Estimates, from a fitted model

Columns: ML-estimated volume per atom [Å³]; ML-estimated Debye temperature [kelvin]; ML-estimated thermal conductivity [W/(m K)]; ML-estimated energy of formation [eV atom⁻¹]
LiCaVO4, 12.78 484 3.92 -2.8
KSmSe2O8, 14.67 313 1.96 -1.8
RhN3, 9.75 548 37.2 0.46
chlorine pentafluoride, 14.99 184 1.09 -0.71
Sr2Cl2Ni2OS2, 19.67 261 1.96 -1.8
Ag2Zn3Sb4O14, 12.34 393 3.51 -1.5
NaSiH6N2ClO2, 11.20 395 1.61 -1.2
Ca4GaPO8, 12.95 500 1.92 -3.1
BaPr2Nd4Ni2O12, 14.16 375 1.91 -3.1
CsBa3Se4F, 32.4 174 0.62 -2.2
Pr6O4BrN3, 18.14 305 2.31 -2.8
Ba2LaSmO6, 17.75 325 1.62 -3.2
Yb3H10PdBr2N2, 13.07 242 2.01 -0.8
Fe0.5Co0.5As2, 15.39 468 7.0 -0.28
Li6Ti3In4Cu3S18, 19.70 311 1.27 -1.1
Sr5HSIN, 27.3 227 1.08 -1.2
BSb2H4F16, 12.86 209 1.17 -2.2
HoRhSn2, 21.3 242 15.8 -0.79
GdNi2Sn, 17.18 262 11.5 -0.54
YH3CN3, 10.24 416 3.90 -0.61
Ga2C2Tb, 13.77 459 16.5 -0.35
Na3V3P4H2O17, 10.85 525 3.63 -2.4
Mg3Mn4Cd3CuO15, 10.87 469 3.24 -2.0
K3LaSi2O7, 16.08 402 1.52 -3.0
Rh2Se9Br6, 27.5 150 1.14 -0.32
Pr3CoO6, 14.15 382 2.18 -3.1
CsNdMgTe3 [Cmcm], 38.1 148 0.79 -1.4
GaIr0.78Rh0.22, 13.66 288 30.8 -0.53
LiPCl6, 24.0 205 1.26 -1.1
BaCuOF, 18.09 250 1.96 -2.5
K2Te3WO13, 14.35 347 2.09 -1.6
Sm3TaO7, 13.94 421 1.18 -3.7